Estimated by a model fitted to DFT

Task: estimate the surrogate r²SCAN+rVV10 result for a film of Ti(10-11) on Cu(111).
Answer: interfacial work of separation 4 J m⁻²

Task: estimate the surrogate r²SCAN+rVV10 result for Fm-3m Co2MnSi(110) on P-6m2 MoC(10-10).
Answer: interfacial work of separation 4.4 J m⁻²

Q: What does surrogate r²SCAN+rVV10 give for a film of CaMg2Bi2(0001) on Na3P(0001)?
A: The interfacial work of separation is 1.2 J m⁻².

Task: estimate the surrogate r²SCAN+rVV10 result for a film of Rh(110) on Cu3Al(021).
Answer: interfacial work of separation 4 J m⁻²

Q: What does surrogate r²SCAN+rVV10 give for a film of Zr2Si(001) on Mg(0001)?
A: The interfacial work of separation is 2.2 J m⁻².

Task: estimate the surrogate r²SCAN+rVV10 result for a film of tetragonal PbTiO3(210) on KSmS2(10-14).
Answer: interfacial work of separation 1.3 J m⁻²

Task: estimate the surrogate r²SCAN+rVV10 result for Cu(001) on Al-ended Nb2AlC(0001) (211 MAX structure) (remark: this method has passed no lab check, and failed one on pairs that react).
Answer: interfacial work of separation 3.7 J m⁻²

Task: estimate the surrogate r²SCAN+rVV10 result for a film of Pt3Si(11-1) on BaMg2Sb2(0001) (remark: this method failed a lab check: work of separation).
Answer: interfacial work of separation 1.9 J m⁻²

Q: What does surrogate r²SCAN+rVV10 give for a film of AlGaAs2(001) [zincblende (100)] on ZnCN2(100)?
A: The interfacial work of separation is 0.6 J m⁻².

Q: What does surrogate r²SCAN+rVV10 give for a film of MoSe2(0001) on KTbS2(10-14)?
A: The interfacial work of separation is 0.3 J m⁻².

Task: estimate the surrogate r²SCAN+rVV10 result for Pm-3m HfIr3(100) on I4/mmm Rb2HgO2(110) (remark: this method failed a lab check: work of separation).
Answer: interfacial work of separation 2.2 J m⁻²

Task: estimate the surrogate r²SCAN+rVV10 result for a film of Pt3Ge2(100) on ZrPtGe(001).
Answer: interfacial work of separation 3.4 J m⁻²

Q: What does surrogate r²SCAN+rVV10 give for a film of SrTl(110) on VN(100)?
A: The interfacial work of separation is 1.3 J m⁻².

Task: estimate the surrogate r²SCAN+rVV10 result for R-3c LaCuO3(11-20) on P21/c LaTaO4(100) (remark: this method failed a lab check: work of separation).
Answer: interfacial work of separation 1.5 J m⁻²

Q: What does surrogate r²SCAN+rVV10 give for a film of Y2BiO2(103) on ZrAl3(101)?
A: The interfacial work of separation is 2 J m⁻².

Task: estimate the surrogate r²SCAN+rVV10 result for Fm-3m LiCl(100) on I4/mmm Sr3Ti2O7(001).
Answer: interfacial work of separation 0.5 J m⁻²